Properties predicted by machine learning for materials that may not exist (not first-principles results).

[ML-r2SCAN] trinickel boride/zinc telluride (001) Schottky junction: interface energy per unit area = 1.4 J/m²
[ML-r2SCAN] amorphous La51Si42Y7 oxynitride with 20% N (remark: a learned potential made the glass): ΔE_form = -3.0 eV per atom
[ML-r2SCAN+rVV10 with HSE06 band edges] film of gold(001) on calcium titanate (001): electron injection barrier = 0.8 eV
[ML-r2SCAN] CaCdOS (space group P63mc): mh* = 1.3 m0